Surrogate-model predictions

Within ML-predicted HSE06, the Hf_Ge-Ta_Ge pair in quartz-type GeO2 is found to have a neutral-state association energy of 0.3 eV. Within ML-estimated HSE06, a complex of In replacing a Ga atom and the N vacancy in wurtzite GaN (space group P63mc) (remark: shallow levels aren't counted) is found to have a depth of the +3/+2 level below the CBM of 3.04 eV. Br on O's site next to N on O's site in θ-Al2O3 was studied in surrogate HSE06 (remark: shallow levels aren't counted), where its location of ε(+3/+2) above the valence band edge equals 0.03 eV. Within ML-estimated HSE06, Re substituting for Si next to a Sc atom occupying a Si site in α-quartz SiO2 (space group P3221) is found to have a binding energy (positive if they attract) (Re_Si(+2) + Sc_Si(0) → Re_Si–Sc_Si(+2)) of 2.13 eV. A complex of a Ti atom occupying a Si site and a Fe interstitial in β-Si3N4 was studied in estimated HSE06, where its pair binding energy at total charge +1 equals 0.39 eV. Within ML-predicted HSE06, a complex of an extra N atom between lattice sites and Al at a site normally held by Hf at nearest-neighbour separation in baddeleyite-type HfO2 is found to have a binding energy of the pair in charge state +4 of 2.31 eV. A Fe interstitial next to a Na atom at an interstitial site in silicon was studied in ML-HSE06, where its equilibrium binding energy at mid-gap equals -0.01 eV. Within surrogate HSE06, a complex of substitutional Nb on the C site and S at a site normally held by Si at nearest-neighbour separation in 4H-SiC (space group P63mc) is found to have a complex binding energy, Nb_C(-1) + S_Si(0) → Nb_C–S_Si(-1) of 1.98 eV. The Cl_O-S_O pair in bixbyite Sc2O3 was studied in surrogate HSE06 (remark: shallow levels aren't counted), where its thermodynamic charge transition level (+3/+1) from the valence band equals 1.86 eV. Within ML-predicted r2SCAN, P_As–V_As pair, q = -2 in zinc-blende GaAs is found to have a migration energy of 2.83 eV. Within estimated HSE06, a complex of Ge on the Zr sublattice and substitutional Ba on the Zr site at nearest-neighbour separation in monoclinic ZrO2 is found to have a defect-pair binding energy for Ba_Zr(+1) + Ge_Zr(0) → Ba_Zr–Ge_Zr(+1) of 1.41 eV. Within estimated HSE06, the As_N-Si_Al complex in wurtzite AlN (space group P63mc) (remark: shallow levels aren't counted) is found to have a ε(+3/+2) − E_V of 0.07 eV. Within ML-estimated HSE06, the -2 state of interstitially diffusing Ge in Y2O3 (space group Ia-3) (bixbyite) is found to have a migration energy of 1.36 eV. Sr on W's site next to a vacancy of S in tungstenite (WS2) (space group P63/mmc) was studied in ML-predicted HSE06, where its binding energy in the neutral charge state equals 1.48 eV. Within estimated HSE06, the I_F-Ta_Ca pair in cubic CaF2 (remark: shallow levels aren't counted) is found to have a ε(+3/+2) − E_V of 4.32 eV. Ni in interstitial configuration [0] in In2O3 (space group Ia-3) (bixbyite) was studied in ML-estimated r2SCAN, where its diffusion barrier equals 0.91 eV.